CdS/GaAsSb (Sb fraction 0.9375) heterojunction, (001) orientation, at the in-plane lattice constant of InP; ML-HSE06 with spin–orbit coupling (remark: this method failed a lab check); valence band discontinuity ΔE_v (positive if higher in CdS) -2.10 eV
Ni5Pt6 intermetallic (space group P2/m, No. 10), (102)-oriented surface; ML-DFT-r2SCAN; surface energy 1.81 J m-2
SrCl2(110) on cubic GeTe(100), fit 2; ML-r2SCAN+rVV10 with HSE06 band edges; valence band discontinuity ΔE_v (positive if higher in SrCl2) -3.47 eV
amorphous Sb63Ti37 oxide; an ML model of a learned potential; density 4.40 g/cm3
Mg3Sc6Mn18ZnSb12 (space group P-1, No. 2); ML-DFT-r2SCAN; ΔH_f -0.40 eV/atom
francium copper chloride (FrCuCl3) (space group C2/c, No. 15), at a temperature of 300 K; ML-r2SCAN+rVV10; isotopically pure lattice thermal conductivity 0.60 W/(m·K)
crystalline TaZrC2/ZrO2; ML-DFT-r2SCAN (remark: a learned potential made the glass; this method failed a lab check); eWF 3.87 eV
two-layer CrSI; ML-r2SCAN+rVV10 (remark: this method failed a lab check); work of separation W_sep 0.253 J m-2